crystal & theory & remark & p-SBH [eV] \\
\hline
RuO2/β-Ga2O3(001) interface & ML-r²SCAN with HSE06 band edges & this method failed a lab check & 2.19 \\
YTe/Si(001) interface & ML-r²SCAN with HSE06 band edges & this method failed a lab check & 0.82 \\
TiZn3/GaAs(110) interface & ML-r²SCAN with HSE06 band edges & this method failed a lab check & 0.72 \\
TiSb/6H-SiC(0001) interface & ML-r²SCAN with HSE06 band edges & this method failed a lab check & 2.22 \\
Sc5Si3 on Si(111), with segregated Te & ML-r²SCAN with HSE06 band edges & this method failed a lab check & 0.91 \\
PdGa5 on GaN(000-1) & ML-r²SCAN with HSE06 band edges & this method failed a lab check & 2.09 \\
Zr2Si/CdZnTe2(001) interface & ML-r²SCAN with HSE06 band edges & this method failed a lab check & 0.78 \\
Nb3Au/F-terminated diamond(001) interface & ML-r²SCAN with HSE06 band edges & this method failed a lab check & 4.59 \\
VNi2Ga on AlN(0001) & ML-r²SCAN with HSE06 band edges & this method failed a lab check & 3.16 \\
MoRh3/CdZnTe2(001) interface & ML-r²SCAN with HSE06 band edges & this method failed a lab check & 0.52 \\
V3Sb/β-Ga2O3(100) interface & ML-r²SCAN with HSE06 band edges & this method failed a lab check & 3.95 \\
MgIn on GaN(0001) & ML-r²SCAN with HSE06 band edges & this method failed a lab check & 2.22 \\
PtSi on diamond(111) & ML-r²SCAN with HSE06 band edges & this method failed a lab check & 0.83 \\
Hf3Ge2/GaN(0001) interface & ML-r²SCAN with HSE06 band edges & this method failed a lab check & 2.70 \\
ScCu2Ga/AlN(000-1) interface & ML-r²SCAN with HSE06 band edges & this method failed a lab check & 3.88 \\
Nb3Au/GaN(0001) interface & ML-r²SCAN with HSE06 band edges & this method failed a lab check & 2.63 \\
VGe2/3C-SiC(001) interface & ML-r²SCAN with HSE06 band edges & this method failed a lab check & 1.75 \\
VPd3/InAlAs2(001) interface & ML-r²SCAN with HSE06 band edges & this method failed a lab check & 0.69 \\
MoIr/GaN(000-1) interface & ML-r²SCAN with HSE06 band edges & this method failed a lab check & 2.07 \\
Au5Sn/InGaP2(001) interface & ML-r²SCAN with HSE06 band edges & this method failed a lab check & 0.73 \\
V3Pt/N-terminated diamond(110) interface & ML-r²SCAN with HSE06 band edges & this method failed a lab check & 2.75 \\
ScPt3/GaN(000-1) interface & ML-r²SCAN with HSE06 band edges & this method failed a lab check & 2.27 \\
PdGa5/AlN(000-1) interface & ML-r²SCAN with HSE06 band edges & this method failed a lab check & 2.90 \\
LaPt2/InGaP2(001) interface & ML-r²SCAN with HSE06 band edges & this method failed a lab check & 1.08 \\